Surrogate-model predictions

Formula & Symmetry & Case & Theory & Result \\
\hline
4H-SiC & P63mc & single B atom replacing Si paired with O at a site normally held by Si at nearest-neighbour distance & ML-HSE06 & binding energy (positive if they attract) (B_Si(-1) + O_Si(+2) → B_Si–O_Si(+1)) 1.49 eV \\
zinc-blende GaSb & - & complex of C on the Ga sublattice and Lu substituting for Ga at nearest-neighbour separation & ML-estimated HSE06 & binding energy (positive if they attract) (C_Ga(+1) + Lu_Ga(0) → C_Ga–Lu_Ga(+1)) 0.29 eV \\
β-Ga2O3 & - & Cl substituting for O with an interstitial Be atom as its nearest neighbour & ML-HSE06 & binding energy, neutral complex from neutral partners 0.05 eV \\
rutile TiO2 & - & Zn on the Ti sublattice immediately neighbouring Ti substituting for O & estimated HSE06 & fixed-charge binding energy (q = 0) 1.21 eV \\
zinc-blende AlAs & - & nearest-neighbour configuration of a vacant As site and the Na_Al substitutional defect & ML-estimated HSE06 & binding energy evaluated at mid-gap 1.98 eV \\
quartz (SiO2) & P3221 & complex of Sn substituting for Si and Sn at a Si site & estimated HSE06 & energy released by the reaction Sn_Si(0) + Sn_Si(0) → Sn_Si–Sn_Si(0) -0.15 eV \\
romarchite (SnO) & - & nearest-neighbor pair of P in place of one Sn atom and Ge substituting for Sn & ML-HSE06 & binding energy associated with Ge_Sn(0) + P_Sn(+1) → Ge_Sn–P_Sn(+1) 0.09 eV \\
C-type Sc2O3 & - & Mg_Sc-Sb_Sc complex & ML-predicted HSE06 & fixed-charge binding energy for Mg_Sc(0) + Sb_Sc(+2) → Mg_Sc–Sb_Sc(+2) 0.2 eV \\